Estimated by a model fitted to DFT

Within ML-r²SCAN+rVV10, Ni₃Ge (111) grown on Xe (111) (remark: this method failed a lab check: work of separation) is found to have an ideal work of separation of 0.3 J/m2.

Pd₇Se₂ (100) grown on VRh₃ (110) was studied in ML-r²SCAN+rVV10, where its ideal work of separation equals 3.69 J/m2.

Within ML-r²SCAN+rVV10, Pt (111) grown on Ba₃SnO (100) is found to have an ideal work of separation of 2.66 J/m2.

NiMnSb (111) grown on Ba₂ZnBi₂ (110) was studied in ML-r²SCAN+rVV10 (remark: this method failed a lab check: work of separation), where its ideal work of separation equals 1.11 J/m2.

Ru (101̄1) grown on RbAlF₄ (100) was studied in ML-r²SCAN+rVV10 (remark: this method failed a lab check: work of separation), where its ideal work of separation equals 0.52 J/m2.

Within ML-r²SCAN+rVV10, CoGe (001) grown on CaH₂ (001) (remark: this method failed a lab check: work of separation) is found to have an ideal work of separation of 2.5 J/m2.

Within ML-r²SCAN+rVV10, Rh (100) grown on Ti₅Si₄ (001) is found to have an ideal work of separation of 5.37 J/m2.

Within ML-r²SCAN+rVV10, Pt(111) on Pd2Si(10−11) (Fe2P structure) (remark: this method has passed no lab check, and failed one on pairs that react) is found to have an ideal work of separation of 3.36 J/m2.